Learned estimates of DFT results for materials that may not exist (not simulated directly)

[ML-r²SCAN+rVV10] Hf2AsON (space group Pmma): enthalpy of formation = -2.18 eV atom⁻¹
[ML-r²SCAN] Fr₂BaMnSeS₂O₉ (space group #22): enthalpy of formation = -1.98 eV atom⁻¹